* CdMgTe<sub>2</sub> (P-4m2), Zn-on-Cd substitution: ML-r2SCAN+rVV10 with HSE06 band edges (remark: further charges may be stable) (0/-1) CTL above the VBM 2.59 eV
* AlCuO<sub>2</sub> (R-3m), Zn-on-Cu substitution: ML-HSE06 hybrid DFT (remark: further charges may be stable) (0/-1) CTL above the VBM 3.09 eV
* SnZn<sub>2</sub>GeP<sub>4</sub> (I-4), vanadium-on-Sn substitution: ML-r2SCAN with HSE06 band edges (remark: further charges may be stable) (0/-1) CTL above the VBM 0.59 eV
* GaRbS<sub>2</sub> (C2/c), N-on-S substitution: ML-HSE06 hybrid DFT (remark: further charges may be stable) (0/-1) CTL above the VBM 1.64 eV
* GaInBaO<sub>4</sub> (Pbam), N-on-O substitution: ML-r2SCAN with HSE06 band edges (remark: further charges may be stable) (0/-1) CTL above the VBM 1.94 eV
* Ga<sub>2</sub>O<sub>3</sub> (Cc), missing O atom: ML-r2SCAN with HSE06 band edges (remark: further charges may be stable) (0/-1) CTL above the VBM 4.38 eV
* CdCuRbS<sub>2</sub> (P-4), missing Cd atom: ML-HSE06 hybrid DFT (remark: further charges may be stable) (0/-1) CTL above the VBM 0.59 eV
* S<sub>3</sub>Si<sub>13</sub> (P1), missing S atom: ML-r2SCAN with HSE06 band edges (remark: further charges may be stable) (0/-1) CTL above the VBM 0.98 eV
* As<sub>2</sub>S<sub>3</sub> (C2/m), C-on-As substitution: ML-DD-RSH-CAM (remark: further charges may be stable) (0/-1) CTL above the VBM 0.57 eV
* TeO<sub>2</sub> (Fdd2), N-on-O substitution: ML-r2SCAN with HSE06 band edges (remark: further charges may be stable) (0/-1) CTL above the VBM 1.34 eV
* MoO2 (P63/mmc), O vacancy: ML-HSE06 hybrid DFT (remark: further charges may be stable) (0/-1) CTL above the VBM 1.31 eV
* VO<sub>5</sub>P (P2<sub>1</sub>2<sub>1</sub>2<sub>1</sub>), Mo-on-vanadium substitution: ML-HSE06 hybrid DFT (remark: further charges may be stable) (0/-1) CTL above the VBM 3.16 eV
* Ca2Si2As3P (C2), Ca vacancy: ML-r2SCAN with HSE06 band edges (remark: further charges may be stable) (0/-1) CTL above the VBM 0.11 eV
* spinel In<sub>5</sub>AgS<sub>8</sub>, Mn-on-In substitution: ML-HSE06 hybrid DFT (remark: further charges may be stable) (0/-1) CTL above the VBM 0.65 eV
* SiO2 (I-42d), N on O's site: ML-r2SCAN with HSE06 band edges (remark: further charges may be stable) (0/-1) CTL above the VBM 4.05 eV
* Br<sub>5</sub>ScN<sub>6</sub> (C2/m), Mg-on-Sc substitution: ML-HSE06 hybrid DFT (remark: further charges may be stable) (0/-1) CTL above the VBM 0.52 eV
* ZnMo2O7 (P1), Mo on Zn's site: ML-r2SCAN with HSE06 band edges (remark: further charges may be stable) (0/-1) CTL above the VBM 3.58 eV
* NbO(AsO4) (P4/n), interstitial Cu: ML-HSE06 hybrid DFT (remark: further charges may be stable) (0/-1) CTL above the VBM 4.12 eV
* GeS<sub>2</sub> (P2<sub>1</sub>/c), Sm-on-Ge substitution: ML-r2SCAN+rVV10 with HSE06 band edges (remark: further charges may be stable; 4f levels left out) (0/-1) CTL above the VBM 1.21 eV
* ZnInGaO4 (R3m), H on O's site: ML-HSE06 hybrid DFT (remark: further charges may be stable) (0/-1) CTL above the VBM 3.40 eV
* BiI3 (R-3), Sn on Bi's site: ML-r2SCAN+rVV10 with HSE06 band edges (remark: further charges may be stable) (0/-1) CTL above the VBM 1.27 eV
* LaAlO3 (Cmcm), O vacancy: ML-HSE06 hybrid DFT (remark: further charges may be stable) (0/-1) CTL above the VBM 5.93 eV
* Ge<sub>4</sub>TeSe<sub>3</sub> (R3m), N-on-Se substitution: ML-r2SCAN+rVV10 with HSE06 band edges (remark: further charges may be stable) (0/-1) CTL above the VBM 0.00 eV
* Be<sub>2</sub>Ge<sub>2</sub>N<sub>3</sub>P (C2), missing P atom: ML-HSE06 hybrid DFT (remark: further charges may be stable) (0/-1) CTL above the VBM 2.21 eV